Estimated by a model fitted to DFT

Within estimated r2SCAN+rVV10, PaN(100) on Pt2Ge(10-11) is found to have a W_sep of 3.5 J/m².

AuSn(10-11) on BaMoO3(100) was studied in estimated r2SCAN+rVV10, where its W_sep equals 1.2 J/m².

Within estimated r2SCAN+rVV10, Pm-3m BaMoO3(100) on P4/mmm BaNb7O9(001) is found to have a W_sep of 3.1 J/m².

Within estimated r2SCAN+rVV10, V3B4(001) on LaOCl(001) (remark: this method failed a lab check: work of separation) is found to have a W_sep of 1 J/m².